Machine-learning estimates for real and hypothetical materials (not first-principles results):

ML-HSE06 with spin–orbit coupling run on In0.1875Ga0.8125As0.1875Sb0.8125/In0.4375Al0.5625As0.1875Sb0.8125 heterojunction (substrate: InP(001)) finished: estimated energy gap of In0.4375Al0.5625As0.1875Sb0.8125 = 0.91 eV